PbSe$_2$ (lead diselenide) in Pa$\bar{3}$, interstitial H atom (H$_{\mathrm{i}}$), growth conditions giving the lowest defect formation energy by ML-r²SCAN+rVV10 with HSE06 band edges (remark: further charges may be stable) => formation energy for E$_F$ in the middle of the band gap 0.14 eV
ordered AgGa$_5$Te$_{0.4}$S$_{7.6}$ in C2, interstitial H atom (H$_{\mathrm{i}}$) by an ML model of the study of a defect (r²SCAN, against HSE06's band edges) (remark: further charges may be stable) => formation energy of the defect with the Fermi level at mid-gap, under growth conditions that favour it 0.96 eV
Lu$_3$AlO$_6$ in Cmc2$_1$, F at the O position (F$_{\mathrm{O}}$), growth conditions giving the lowest defect formation energy by ML-r²SCAN with HSE06 band edges (remark: further charges may be stable) => formation energy for E$_F$ in the middle of the band gap -0.68 eV
AgYSCl$_2$ in P2$_1$/c, interstitial Cl (Cl$_{\mathrm{i}}$), growth conditions giving the lowest defect formation energy by ML-r²SCAN with HSE06 band edges (remark: further charges may be stable) => formation energy for E$_F$ in the middle of the band gap 1.05 eV
ordered Mg$_{0.5}$Hg$_{0.5}$Te in I$\bar{4}$2d, Ca at the Hg position (Ca$_{\mathrm{Hg}}$), growth conditions giving the lowest defect formation energy by ML-r²SCAN+rVV10 with HSE06 band edges (remark: further charges may be stable) => formation energy for E$_F$ in the middle of the band gap 0.76 eV
C-type lutetium pyrosilicate, Al at the Lu position (Al$_{\mathrm{Lu}}$), growth conditions giving the lowest defect formation energy by ML-r²SCAN with HSE06 band edges (remark: further charges may be stable) => formation energy for E$_F$ in the middle of the band gap 1.02 eV
Ag2Al2Te3Se in C2, Ag vacancy, in the growth that favours it most by ML-r²SCAN+rVV10 with HSE06 band edges (remark: further charges may be stable) => formation energy for E$_F$ in the middle of the band gap -0.11 eV
GeP2 in Pbam, Si on P's site, in the growth that favours it most by ML-r²SCAN+rVV10 with HSE06 band edges (remark: further charges may be stable) => formation energy for E$_F$ in the middle of the band gap 1.33 eV
SrBaSi in Pnma, interstitial Ba (Ba$_{\mathrm{i}}$), growth conditions giving the lowest defect formation energy by ML-r²SCAN with HSE06 band edges (remark: further charges may be stable) => formation energy for E$_F$ in the middle of the band gap 1.84 eV
BaTe$_4$O$_9$ in C2/c, interstitial H atom (H$_{\mathrm{i}}$), growth conditions giving the lowest defect formation energy by ML-r²SCAN with HSE06 band edges (remark: further charges may be stable) => formation energy for E$_F$ in the middle of the band gap 0.61 eV
ZrNb$_3$(PO$_4$)$_6$ in R3, vacant P site (Va$_{\mathrm{P}}$), growth conditions giving the lowest defect formation energy by ML-r²SCAN with HSE06 band edges (remark: further charges may be stable) => formation energy for E$_F$ in the middle of the band gap 3.32 eV
Ti$_2$Ir$_2$BiAs in Pm, Ag at the As position (Ag$_{\mathrm{As}}$), growth conditions giving the lowest defect formation energy by ML-r²SCAN with HSE06 band edges (remark: further charges may be stable) => formation energy for E$_F$ in the middle of the band gap 2.17 eV